{"formula": "amorphous Ta53Al31W16 oxide", "xc": "ML-r2SCAN+rVV10", "remark": "a learned potential made the glass", "density [g/cm³]": 6.15}
{"formula": "amorphous Si60Nb35P5 oxide", "xc": "ML-r2SCAN+rVV10", "remark": "a learned potential made the glass", "Young's modulus [GPa]": 58}